Machine-learning estimates, not calculations

Crystal  Space group  Case  Method  Binding energy (positive if they attract) (Lu_Hf(-1) + Si_Hf(+1) → Lu_Hf–Si_Hf(0)) [eV]
o-HfO2  #29  Si–Lu complex (Si(Hf)–Lu(Hf))  ML-predicted HSE06 hybrid DFT  0.39